{"formula": "tetragonal SnMnMo2N", "sg": "P4/mmm", "case": "(101)-oriented surface", "xc": "ML-r2SCAN", "surface energy per unit area [J m-2]": 1.42}
{"formula": "orthorhombic Ir8CrTaHf3", "sg": "P222_1", "case": "(010)-oriented surface", "xc": "ML-r2SCAN", "surface energy per unit area [J m-2]": 2.71}
{"formula": "tetragonal BeGeP2", "sg": "I-42d", "case": "(110)-oriented surface", "xc": "ML-r2SCAN", "surface energy per unit area [J m-2]": 1.14}
{"formula": "cubic Hg2K6O", "sg": "Fm-3m", "case": "(100)-oriented surface", "xc": "ML-r2SCAN", "surface energy per unit area [J m-2]": 0.15}
{"formula": "Lu3RuC", "sg": "Pm-3m", "case": "(310) surface", "xc": "ML-r2SCAN", "surface energy per unit area [J m-2]": 1.42}
{"formula": "orthorhombic Ga5Ag", "sg": "Cmmm", "case": "(130)-oriented surface", "xc": "ML-r2SCAN", "surface energy per unit area [J m-2]": 0.44}
{"formula": "hexagonal Ti3CaN4", "sg": "P6_3/mmc", "case": "(10-10)-oriented surface", "xc": "ML-r2SCAN", "surface energy per unit area [J m-2]": 1.58}
{"formula": "tetragonal In2HfRhMg2", "sg": "P4_2/nnm", "case": "(101)-oriented surface", "xc": "ML-LDA", "surface energy per unit area [J m-2]": 1.21}